Machine-learning estimates, not calculations

We ran ML-predicted HSE06 on interstitial H next to interstitial W in 2H-WSe2 (P63/mmc) and found that its binding energy (positive if they attract) (H_i(0) + W_i(-1) → H_i–W_i(-1)) is 0.93 eV.